These calculated values have been blurred a little, so none is exact

monoclinic hafnia, N-H pair (Nᵢ–Hᵢ) / approximate DFT-HSE06 (remark: H_i–N_i can rearrange into a lower defect) / (4+/3+) thermodynamic transition level above the valence band edge 0.01 eV
sapphire (aluminum oxide), H-Mg pair (Hᵢ–Mg_Al) / approximate DFT-HSE06 / pairing energy (positive = bound) for neutral defects 5.68 eV